# Estimates from a network trained on simulations for known or invented materials (not simulated directly)

With ML-r2SCAN, we obtain for hexagonal Mg35Ir (P-6m2) a minimum unscreened plasma frequency of 4.30 eV.
With ML-r2SCAN, we obtain for orthorhombic La3Au4Si4 (Immm) a lowest principal unscreened plasma frequency of 2.34 eV.
Calculations on rhombohedral MgTa3(SO4)6 (R3) with ML-r2SCAN yield an E_coh (SOC) of 5.18 eV per atom.
With ML-r2SCAN with HSE06 band edges, we obtain for antisite vanadium on the Tl sublattice in tetragonal Tl2VF6 (I4/mmm) (remark: further charges may be stable) an Ec − ε(0/−1) of 0.10 eV.